## NaInP2Se6 in P-31c, Se vacancy
ML-r2SCAN+rVV10 with HSE06 band edges results
remark: further charges may be stable
(0/-) level relative to the valence band maximum: 1.93 eV